Estimated by a model fitted to DFT

Within ML-estimated r²SCAN, Pd_i migration in monoclinic HfO2 (net charge +4) is found to have a migration barrier of 3.62 eV.
Within estimated r²SCAN, Va_C-mediated O_C diffusion in 4H-SiC (doubly negative) is found to have a migration barrier of 3.9 eV.